{"formula": "monoclinic Cu16Zn8CrSn7Se8S24", "sg": "Cm, #8", "xc": "ML-r²SCAN+rVV10", "lead of parallel spins over the best other order [meV per magnetic atom]": 0}
{"formula": "SmN", "sg": "Pa-3", "xc": "ML-r²SCAN+SOC", "valence spin splitting [meV]": 0.0}
{"formula": "Ta2Zn3Fe", "sg": "Cm", "xc": "ML-r2SCAN", "resistivity times mean free path [×10⁻¹⁶ Ω m²]": 23}
{"formula": "Au3TaTe4", "sg": "P-43m", "xc": "ML-r²SCAN+rVV10 and r²SCAN", "largest thickness coupling k2 [%]": 0.5}
{"formula": "P213 ZrOS(110)/C2/m Ga2O3(100) junction", "xc": "ML-r²SCAN+rVV10 with HSE06 band edges", "conduction offset (film less substrate) [eV]": 0.9}
{"formula": "orthorhombic ZnRu5Al6", "sg": "Immm, #71", "xc": "ML-r2SCAN", "lowest plasmon [eV]": 21}
{"formula": "tetragonal Sr5OS4", "sg": "I4, #79", "xc": "ML-r²SCAN+rVV10 shifted to the HSE06 gap", "efficiency of an ideal solar cell 0.5 μm thick by direct absorption [%]": 0}
{"formula": "orthorhombic Ba4SrY12Au17", "sg": "C222, #21", "xc": "ML-r2SCAN", "interband ε2 (2 eV)": 7}
{"formula": "tetragonal Ba2Pd4AlGa3", "sg": "P-4m2, #115", "xc": "ML-r2SCAN", "reflectance (450 nm) [%]": 48}
{"formula": "rhombohedral TlICl2", "sg": "R-3m, #166", "xc": "ML-r²SCAN+rVV10", "cohesive energy [eV/atom]": 2.3}
{"formula": "tetragonal SrBiPdSb2", "sg": "P4/nmm, #129", "xc": "ML-r2SCAN", "Debye temperature [K]": 149}
{"formula": "Cs2PuBr6", "sg": "Fm-3m", "xc": "ML-r²SCAN+rVV10", "estimated least direct gap [eV]": 1.1}
{"formula": "Ba3RaCu4Si8O24", "sg": "P2/c", "xc": "ML-r2SCAN", "estimated least direct gap [eV]": 1.8}
{"formula": "trigonal Sm2O2S", "sg": "P-3m1, #164", "case": "at T = 300 K", "xc": "ML-r2SCAN", "isochoric heat capacity [MJ/(m³ K)]": 2.0}
{"formula": "trigonal TcPd9Co2", "sg": "P3212, #153", "xc": "ML-r2SCAN", "spin polarisation of current [%]": 17}
{"formula": "Ba4RuO6", "sg": "R-3c", "case": "(01-12) surface, from the bulk band edges", "xc": "ML-HSE06", "electron affinity [eV]": 1.0}
{"formula": "orthorhombic CsScCdTe3", "sg": "Cmcm, #63", "case": "(010) surface plane, from the bulk band edges", "xc": "ML-r²SCAN+rVV10", "electron affinity [eV]": 1.2}
{"formula": "hexagonal Ta3GaAl2", "sg": "P63/mmc, #194", "xc": "ML-r2SCAN", "elastic constant (C33) [GPa]": 322}
{"formula": "hexagonal La4Hf2In3Ag6", "sg": "P-6m2, #187", "xc": "ML-r2SCAN", "unscreened plasma energy of free electrons [eV]": 2.4}
{"formula": "triclinic C16H22N2O5", "sg": "P1, #1", "xc": "ML-r²SCAN+rVV10 shifted to the HSE06 gap", "efficiency of an ideal solar cell 0.5 μm thick by direct absorption [%]": 0}
{"formula": "Y5Co2", "sg": "C2/c", "xc": "ML-r2SCAN", "hydrostatic bulk modulus [GPa]": 51}
{"formula": "rhombohedral NaTlAl2Cl8", "sg": "R-3, #148", "xc": "ML-r²SCAN+SOC", "r2SCAN gap with the coupling [eV]": 5.3}
{"formula": "Hf2Ir3In2", "sg": "R-3m", "xc": "ML-r2SCAN", "states at the Fermi level [per eV per atom]": 0.26}
{"formula": "rhombohedral ScRuPtSn", "sg": "R-3m, #166", "xc": "ML-r2SCAN", "Debye temperature [K]": 324}